| Compound | Space group | Theory | Remark | Result |
|---|---|---|---|---|
| CsNaSn2As2 | P3m1 | ML-r2SCAN+rVV10 | - | c-axis electron effective mass 0.266 m_e |
| Sc6Au2Ru | Immm | ML-r2SCAN meta-GGA | - | ρλ product along the best axis 27.8 ×10⁻¹⁶ Ω m² |
| Sr2MnWO6 | Fm-3m, cubic | ML-r2SCAN+U | - | MFA critical temperature Tc 24.5 K |
| KTl2AlF6 | Fm-3m | ML-r2SCAN+U shifted to the HSE06 gap | - | direct contribution to the absorption coefficient at 589 nm 0.0 per μm |
| Y4SbPSe2 | P2/m | ML-r2SCAN+rVV10 | - | reflectivity at the dip 16.2 % |
| non-crystalline GaAsSe (atomic ratio Ga:As:Se = 43:28:29) | - | ML-r2SCAN+rVV10 | a learned potential made the glass | mean coordination number 3.6 |
| RbK2BiBr6 | R3, rhombohedral | ML-r2SCAN+rVV10 | - | basal-plane hole effective mass 13.0 m_e |
| ZnGa2O2S2 | C2, monoclinic | ML-r2SCAN meta-GGA | - | total integrated IR intensity 3527 km/mol |